Estimated by a model fitted to DFT

Calculations on the Hf–S complex (Hf_{Si}–S_{O}) in quartz (SiO2) (P3221) with ML-estimated HSE06 yield a complex binding energy for neutral pair from neutral constituents (positive = bound) of 0.08 eV.

With ML-HSE06, we obtain for Be on Si's site next to Se on Si's site in 4H-SiC (P63mc) a complex binding energy for Be_{Si}[2−] + Se_{Si}[2+] → (Be_{Si}-Se_{Si})[0] (positive = bound) of 2.04 eV.

With surrogate HSE06, we obtain for Sc on Hf's site next to Si on O's site in monoclinic HfO2 (P21/c) a complex binding energy for Sc_{Hf}[−] + Si_{O}[2+] → (Sc_{Hf}-Si_{O})[+] (positive = bound) of 1.18 eV.

Calculations on the Ag–Li complex (Ag_{Ga}–Li_{i}) in GaN with ML-HSE06 yield a complex binding energy for Ag_{Ga}[−] + Li_{i}[+] → (Ag_{Ga}-Li_{i})[0] (positive = bound) of 0.88 eV.

Calculations on the Ge–P complex (Ge_{Al}–P_{Al}) in alpha-Al2O3 (R-3c) with ML-predicted HSE06 yield a complex binding energy for Ge_{Al}[+] + P_{Al}[0] → (Ge_{Al}-P_{Al})[+] (positive = bound) of 0.52 eV.

Calculations on the Sr–In complex (Sr_{In}–In_{i}) in bixbyite In2O3 with ML-predicted HSE06 yield a complex binding energy for Sr_{In}[−] + In_{i}[3+] → (Sr_{In}-In_{i})[2+] (positive = bound) of 1.91 eV.